This document contains no calculations or measurements, only machine-learned estimates of what each named method would give. Some random noise has been added.

This section concerns the defect in Ge (Fd-3m) made by adding one Mo atom in an interstitial position to the SnV complex (remark: all defects neutral), whose stepwise interstitial binding energy in ML-HSE06 is 2.60 eV.
For the nearest-neighbour configuration of the Pd_i defect and one Al atom in place of a host Si atom in SiGe (remark: all defects neutral), the binding energy at the ML-HSE06 level of theory is 1.22 eV.
When the Au(111)-on-Re-ended ReB2(0001) (rhenium diboride structure) interface carrying S at a coverage of 0.29 ML (remark: this method has passed no lab check, and failed one on pairs that react) is treated with ML-r2SCAN+rVV10, the interfacial work of separation is 1.2 J/m2.
For a dopant-vacancy complex of composition In2AlV in silicon, the total binding energy (neutral cluster relative to all its separate neutral parts, positive if bound) expected from ML-HSE06 is about 4.3 eV.
The table lists the ML-HSE06 complex binding energy (sum of the two neutral formation energies minus that of the neutral pair) for Mn at an interstitial site and the Ta-on-Si substitution in adjacent positions in the SiGe lattice as 1.7 eV.
The ML-HSE06 functional places the binding energy (neutral pair relative to its separate neutral parts, positive if bound) for the nearest-neighbour pair of an interstitial C atom and one Cu atom in an interstitial position in bixbyite In2O3 at 0.6 eV.
Entry for an interstitial Pd atom at an interface site in the amorphous Al0.6Si0.4O1.7/Si(001) stack (remark: an idealized interface; a learned potential made the glass): ML-r2SCAN interfacial segregation energy (energy at the preferred interface site, taking the semiconductor interior as zero) = -0.3 eV.
For reference, the ML-r2SCAN solute segregation energy (energy with the dopant at its preferred interface site less that with it in the semiconductor) for an extra Al atom between lattice sites in the interfacial region of Cr (bcc)/SiGe(110) (remark: an idealized interface) is about -2.4 eV.
